| Crystal | Space group | Functional | Result |
|---|---|---|---|
| Gd2Rb3Cs3I12 | No. 1 | ML-r²SCAN+rVV10 | energy of formation -1.69 eV/atom |
| Ti2Hf3B8N | No. 187 | ML-r²SCAN | shear modulus 240 GPa |